# ML estimates for possibly hypothetical materials (not first-principles results)

We ran an ML model of a dielectric-dependent hybrid + spin-orbit coupling on KNbO3/BiInO3 on PbHfO3(001) (remark: this method failed a lab check) and found that its valence band offset (KNbO3 relative to BiInO3) is -0.32 eV.
We ran an ML model of a dielectric-dependent hybrid + spin-orbit coupling on YLu0.25Ga0.75O3/lead titanate, strained to KTa0.75Sb0.25O3 (001) (remark: this method failed a lab check) and found that its valence band offset (YGa0.75Lu0.25O3 relative to PbTiO3) is -1.11 eV.
We ran an ML model of a dielectric-dependent hybrid + spin-orbit coupling on β-AlGa0.75In0.25O3/β-Ga0.5Al1.5O3, strained to β-Al0.75Ga1.25O3 (001) (remark: this method failed a lab check) and found that its valence band offset (β-AlIn0.25Ga0.75O3 relative to β-Al1.5Ga0.5O3) is 0.21 eV.
We ran an ML model of a dielectric-dependent hybrid + spin-orbit coupling on SrTi0.5Zr0.5O3/LaSc0.5Ga0.5O3, strained to SrTiO3 (001) (remark: this method failed a lab check) and found that its valence band offset (SrZr0.5Ti0.5O3 relative to LaGa0.5Sc0.5O3) is -0.11 eV.
We ran an ML model of a dielectric-dependent hybrid + spin-orbit coupling on LaY0.5Al0.5O3/LaSc0.5Ga0.5O3, strained to KTa0.75Nb0.25O3 (001) (remark: this method failed a lab check) and found that its valence band offset (LaAl0.5Y0.5O3 relative to LaGa0.5Sc0.5O3) is -0.07 eV.
When LaSc0.5Al0.5O3/KNb0.5Ta0.5O3, strained to GdScO3 (001) is calculated with an ML model of a dielectric-dependent hybrid + spin-orbit coupling (remark: this method failed a lab check), the valence band offset (LaAl0.5Sc0.5O3 relative to KTa0.5Nb0.5O3) is -0.01 eV.
When lead hafnate/calcium stannate, strained to PbHfO3 (001) is calculated with an ML model of a dielectric-dependent hybrid + spin-orbit coupling (remark: this method failed a lab check), the valence band offset (PbHfO3 relative to CaSnO3) is 1.44 eV.
We ran an ML model of a dielectric-dependent hybrid + spin-orbit coupling on β-In0.5Al1.5O3/β-Al0.75In0.5Ga0.75O3, strained to β-Al1.5Ga0.5O3 (−201) (remark: this method failed a lab check) and found that its valence band offset (β-Al1.5In0.5O3 relative to β-Al0.75In0.5Ga0.75O3) is -0.35 eV.
When Sr0.5Ba0.5TiO3/LaIn0.5Ga0.5O3, strained to SrHf0.5Sn0.5O3 (001) is calculated with an ML model of a dielectric-dependent hybrid + spin-orbit coupling (remark: this method failed a lab check), the valence band offset (Ba0.5Sr0.5TiO3 relative to LaGa0.5In0.5O3) is 0.45 eV.
When YIn0.75Al0.25O3/KNb0.25Ta0.75O3, strained to LaAlO3 (001) is calculated with an ML model of a dielectric-dependent hybrid + spin-orbit coupling (remark: this method failed a lab check), the valence band offset (YAl0.25In0.75O3 relative to KTa0.75Nb0.25O3) is 0.31 eV.
When lanthanum gallate/strontium hafnate, strained to GdScO3 (001) is calculated with an ML model of a dielectric-dependent hybrid + spin-orbit coupling (remark: this method failed a lab check), the valence band offset (LaGaO3 relative to SrHfO3) is 0.47 eV.
We ran an ML model of a dielectric-dependent hybrid + spin-orbit coupling on LaLuO3/SrTiO3 on PbZr0.75Sn0.25O3(001) (remark: this method failed a lab check) and found that its valence band offset (LaLuO3 relative to SrTiO3) is -0.12 eV.
We ran an ML model of a dielectric-dependent hybrid + spin-orbit coupling on β-AlGaO3/β-Al0.75In0.5Ga0.75O3 on β-In0.5Ga1.5O3(010) (remark: this method failed a lab check) and found that its valence band offset (β-AlGaO3 relative to β-Al0.75In0.5Ga0.75O3) is 0.02 eV.
We ran an ML model of a dielectric-dependent hybrid + spin-orbit coupling on Pb0.5Ba0.5ZrO3/lead titanate, strained to CaTiO3 (001) (remark: this method failed a lab check) and found that its valence band offset (Ba0.5Pb0.5ZrO3 relative to PbTiO3) is -0.37 eV.
We ran an ML model of a dielectric-dependent hybrid + spin-orbit coupling on β-Al1.5In0.25Ga0.25O3/β-Ga0.75Al1.25O3, strained to β-Al0.75Ga1.25O3 (001) (remark: this method failed a lab check) and found that its valence band offset (β-Al1.5In0.25Ga0.25O3 relative to β-Al1.25Ga0.75O3) is -0.04 eV.
We ran an ML model of a dielectric-dependent hybrid + spin-orbit coupling on SrTi0.5Zr0.5O3/potassium tantalate, strained to KNb0.25Sb0.75O3 (001) (remark: this method failed a lab check) and found that its valence band offset (SrZr0.5Ti0.5O3 relative to KTaO3) is 0.04 eV.
When β-Al0.75In0.25GaO3/β-Al0.75In0.5Ga0.75O3 on β-Al1.5Ga0.5O3(−201) is calculated with an ML model of a dielectric-dependent hybrid + spin-orbit coupling (remark: this method failed a lab check), the valence band offset (β-Al0.75In0.25GaO3 relative to β-Al0.75In0.5Ga0.75O3) is -0.27 eV.
When β-Al1.25In0.25Ga0.5O3/β-Al1.25In0.5Ga0.25O3 on β-Al0.75In0.5Ga0.75O3(001) is calculated with an ML model of a dielectric-dependent hybrid + spin-orbit coupling (remark: this method failed a lab check), the valence band offset (β-Al1.25In0.25Ga0.5O3 relative to β-Al1.25In0.5Ga0.25O3) is -0.03 eV.
We ran an ML model of a dielectric-dependent hybrid + spin-orbit coupling on β-Ga2O3/β-Ga0.75Al1.25O3, strained to β-Al0.25Ga1.75O3 (−201) (remark: this method failed a lab check) and found that its valence band offset (β-Ga2O3 relative to β-Al1.25Ga0.75O3) is 0.28 eV.
We ran an ML model of a dielectric-dependent hybrid + spin-orbit coupling on β-Al1.5In0.25Ga0.25O3/β-Ga1.25Al0.75O3, strained to β-AlGaO3 (010) (remark: this method failed a lab check) and found that its valence band offset (β-Al1.5In0.25Ga0.25O3 relative to β-Al0.75Ga1.25O3) is -0.21 eV.
When β-Al1.5Ga0.5O3/β-Al0.75Ga1.25O3 on β-AlGaO3(010) is calculated with an ML model of a dielectric-dependent hybrid + spin-orbit coupling (remark: this method failed a lab check), the valence band offset (β-Al1.5Ga0.5O3 relative to β-Al0.75Ga1.25O3) is -0.17 eV.
We ran an ML model of a dielectric-dependent hybrid + spin-orbit coupling on LaLu0.75Al0.25O3/Ba0.5Ca0.5Sn0.25Ge0.75O3, strained to KTa0.5Nb0.5O3 (001) (remark: this method failed a lab check) and found that its valence band offset (LaAl0.25Lu0.75O3 relative to Ba0.5Ca0.5Sn0.25Ge0.75O3) is 0.76 eV.
When LaScO3/YLuO3 on CaZrO3(001) is calculated with an ML model of a dielectric-dependent hybrid + spin-orbit coupling (remark: this method failed a lab check), the valence band offset (LaScO3 relative to YLuO3) is -0.43 eV.
When silver antimonate/Ag0.5K0.5NbO3, strained to K0.5Ag0.5NbO3 (001) is calculated with an ML model of a dielectric-dependent hybrid + spin-orbit coupling (remark: this method failed a lab check), the valence band offset (AgSbO3 relative to K0.5Ag0.5NbO3) is 0.24 eV.